Machine-learning estimates, not calculations

ML-estimated r2SCAN meta-GGA gives vacancy-mediated niobium diffusion on the silicon sublattice in silicon carbide (SiC) in P63mc (4H, q = +1) a migration barrier of 5.62 eV. ML-estimated r2SCAN meta-GGA gives phosphorus hopping between interstitial positions in germanium dioxide (GeO2) in P42/mnm (rutile, q = -1) a migration barrier of 1.55 eV. ML-estimated r2SCAN meta-GGA predicts that chromium hopping between interstitial positions in yttrium fluoride (YF3) in Pnma (orthorhombic, q = +3) has a migration barrier of 1.86 eV. estimated HSE06 hybrid DFT predicts that beryllium hopping between interstitial positions in tin monoxide (SnO) in P4/nmm (tetragonal, q = +2) has a migration barrier of 0.8 eV. ML-predicted r2SCAN meta-GGA predicts that molybdenum hopping between interstitial positions in gallium antimonide (GaSb) in F-43m (zinc-blende, q = +3) has a migration barrier of 1.45 eV. estimated HSE06 hybrid DFT predicts that cadmium hopping between interstitial positions in scandium oxide (Sc2O3) in Ia-3 (bixbyite, q = +2) has a migration barrier of 1.32 eV. ML-predicted r2SCAN meta-GGA predicts that hydrogen hopping between interstitial positions in zinc telluride (ZnTe) in F-43m (zinc-blende, q = -1) has a migration barrier of 0.87 eV. surrogate HSE06 hybrid DFT predicts that vacancy-mediated fluorine diffusion on the tellurium sublattice in cadmium telluride (CdTe) in F-43m (zinc-blende, q = -1) has a migration barrier of 1.74 eV. ML-predicted r2SCAN meta-GGA predicts that Sn migration by the vacancy mechanism in Ge in Fd-3m (diamond-cubic, on Ge's site, paired with a vacancy of Ge, charge +2) has a migration barrier of 1.33 eV. ML-predicted HSE06 hybrid DFT predicts that manganese hopping between interstitial positions in lanthanum aluminate (LaAlO3) in R-3c (rhombohedral, q = +3) has a migration barrier of 1.55 eV. surrogate r2SCAN meta-GGA gives vacancy-mediated bromine diffusion on the titanium sublattice in titanium nitride (TiN) in Fm-3m (rock-salt) a migration barrier of 3.86 eV. surrogate r2SCAN meta-GGA predicts that vacancy-mediated carbon diffusion on the oxygen sublattice in zirconia (ZrO2) in P21/c (monoclinic, q = -2) has a migration barrier of 3 eV.